compound, space group, system, theory, remark, result
ScZnGa, P-6m2, -, ML-DFT-r2SCAN, -, compression modulus 91 GPa
Nb2InN, "P63/mmc, no. 194", (0001)-oriented surface, ML-RPBE, -, RPBE-calculated nitrogen adsorption energy ΔE_N* -2.1 eV
Co2Si/ZnS(001) Schottky junction, -, -, ML-DFT-r2SCAN, -, areal energy density of the interface 1.7 J/m^2
La2SiO5(010)/GaS(0001) interface, -, -, ML-r2SCAN+rVV10, this method failed a lab check, W_sep 0.3 J/m^2